Estimates for ideal, clean interfaces

| formula | theory | remark | work of separation [J/m²] |
|---|---|---|---|
| cubic TmAu (100) on top of orthorhombic Sr$_{2}$Si (100) | ML-predicted r²SCAN+rVV10 | this method failed a lab check: work of separation | 1.62 |